# Learned estimates of DFT results for known or invented materials

Calculations on monoclinic La5Fe7(001) in C2/m, monoclinic with ML-RPBE yield an adsorption energy of atomic hydrogen at the GGA-RPBE level of -0.58 eV. Calculations on orthorhombic Gd3Sc4Zn2Ga10Rh3(010) in Cmmm, orthorhombic with an ML model of the study of adsorption in HSE06+D4 (starting from r2SCAN's structures) yield an energy change on fluorine adsorption using the HSE06 hybrid functional with Grimme's D4 dispersion of -2.24 eV. With ML-r2SCAN, we obtain for the (112) surface of Al2BiSb in I-42d an adsorption energy E_ads of O at the r2SCAN level of -0.69 eV. With ML-RPBE, we obtain for the (111) surface of Ca4Mg3Al in P4/mmm an adsorption energy of atomic hydrogen at the GGA-RPBE level of -0.52 eV.